Calculated results with some random noise added

{"compound": "monoclinic zirconium oxide", "system": "complex of calcium replacing zirconium and niobium replacing zirconium (CaZr–NbZr)", "method": "approximate DFT-HSE06", "binding energy (positive if they attract) (Ca_Zr(-2) + Nb_Zr(0) → Ca_Zr–Nb_Zr(-2)) [eV]": 0.11}